Approximate values from a learned model (not simulated directly):

At the ML-r2SCAN+rVV10 level, CuPd(110) on HfO2(001) (baddeleyite structure) (remark: this method failed a lab check) shows a work of interfacial separation per unit area of 1.41 J/m^2. At the ML-r2SCAN+rVV10 level, Rh(111) on β-gallia-structured Ga2O3(010) (remark: this method failed a lab check) shows a work of interfacial separation per unit area of 2.15 J/m^2.